Estimates, from a fitted model

Columns: ML-estimated a lattice parameter [Å]; ML-estimated volume per atom [Å³]
Li$_{2.3}$As$_{0.4}$Se$_{0.6}$ (Fm$\bar{3}$m, cubic) | 5.372 16.90
YbLaO$_{4}$ (I4$_{1}$/amd, tetragonal) | 5.872 13.66
EuInPt$_{2}$ (Fm$\bar{3}$m, cubic) | 5.698 21.1
GdInTl (P-62m) | 5.499 25.8
CuGeSe$_{2}$ (Fm$\bar{3}$m, cubic) | 5.678 21.5
Nd2Rh2Pb (P4/mbm) | 7.63 22.6
Sr2MnTb2O7 (P-421m) | 7.53 13.52
Cd$_{0.95}$Au$_{0.05}$ (P6$_{3}$/mmc, hexagonal) | 5.718 21.4
BaSn$_{9}$Ge$_{4}$ (I4/mcm, tetragonal) | 8.25 26.3
K$_{2}$Mo$_{6}$Se$_{6}$ (P6$_{3}$/m, hexagonal) | 9.12 23.1
Ca3SnRu (Pm-3m) | 6.98 27.0
Li$_{3}$CeAs$_{2}$ (P$\bar{3}$m1, trigonal) | 4.365 19.04
KH$_{3}$Zn (Pm$\bar{3}$m, cubic) | 4.109 13.80
SnPMn5 (Fd-3m) | 7.16 13.99
Cu0.03Zn0.97Cr2Te4 (Fd-3m) | 11.53 25.9
CaNi$_{3}$Pt$_{4}$O$_{12}$ (Im$\bar{3}$, cubic) | 7.31 10.47
CaCr$_{2}$Si$_{2}$ (I4/mmm, tetragonal) | 3.995 17.16
Y$_{0.9}$La$_{0.1}$O$_{0.7}$H$_{1.6}$ (Fm$\bar{3}$m, cubic) | 6.34 11.59
HfRh$_{6}$In (P4/mmm, tetragonal) | 3.955 15.12
GeLi$_{2}$O$_{5}$Gd (P4/nmm, tetragonal) | 6.64 11.43
RbGaF$_{4}$ (P4/mbm, tetragonal) | 5.671 14.81
Sc$_{3}$CuGeS$_{7}$ (P6$_{3}$, hexagonal) | 9.30 19.06
K2GeHgS4 (I-42m) | 7.83 24.9
NdEu (R$\bar{3}$m, rhombohedral) | 4.071 41.2
Hf$_{4}$Pt$_{2}$N (Fd$\bar{3}$m, cubic) | 12.27 16.69
LaRh$_{2}$Au$_{20}$ (Fd$\bar{3}$m, cubic) | 9.26 17.46
Yb2BiN2 (I4/mmm) | 3.773 19.34
Sm$_{2}$Li$_{17}$N$_{3}$ (R$\bar{3}$m, rhombohedral) | 6.90 18.45
Ni$_{0.2}$Ca$_{0.8}$Fe$_{2}$O$_{4}$ (Fd$\bar{3}$m, cubic) | 8.44 10.96
Ba$_{2}$AgBBr$_{2}$O$_{3}$ (R32, rhombohedral) | 6.52 22.4
Au$_{2}$Ni$_{2}$Ca (P4/mbm, tetragonal) | 5.045 17.05
Fe0.55Cu0.45Cr2S4 (Fd-3m) | 10.23 17.34